{"formula": "amorphous La59Sb41 oxynitride with 27% N", "xc": "an ML model of a learned potential", "density ρ [g/cc]": 5.61}
{"formula": "Fe2Mn", "sg": "Cmcm, No. 63", "case": "neutral Mn vacancy (V_Mn), under manganese-rich conditions", "xc": "ML-r2SCAN", "ΔEf [eV]": 1.78}
{"formula": "SbW on an amorphous zirconia substrate", "xc": "ML-r2SCAN", "remark": "a learned potential made the glass", "unrelaxed work of separation [J/m^2]": 0.26}
{"formula": "MgFe", "sg": "Fd-3m", "xc": "ML-r2SCAN", "predicted electronic band gap [eV]": 0.00}
{"formula": "Si2ON2 (disilicon dinitride oxide)", "sg": "Ima2, No. 46", "xc": "ML-HSE06", "predicted electronic band gap [eV]": 6.59}
{"formula": "melt-quenched amorphous Y2O3-SiO2-Al2O3 (molar ratio 38.3:43.8:18)", "xc": "ML-r2SCAN", "remark": "a learned potential made the glass", "energy of formation [eV per atom]": -3.42}
{"formula": "lead(111)/monolayer antimony telluride", "xc": "ML-r²SCAN+rVV10", "unrelaxed work of separation W_sep [J/m^2]": 0.45}
{"formula": "CsGe5Nb16Si4Te19", "sg": "I-4m2, No. 119", "xc": "ML-PBEsol", "predicted electronic band gap [eV]": 0.00}